Approximate values from a learned model (not simulated directly).

ML-r2SCAN run on IrPt2Mg (space group P4/mmm), (001) surface finished: electron work function = 3.84 eV
ML-r2SCAN run on (010) Nb₆W₅Mn surface (space group Immm) finished: electron work function = 4.58 eV
ML-r2SCAN run on (20-21) V₂InC surface (space group P6₃/mmc) finished: electron work function = 4.10 eV
ML-r2SCAN run on (0001) Ba₈Pd₃Au surface (space group R-3m) finished: electron work function = 2.51 eV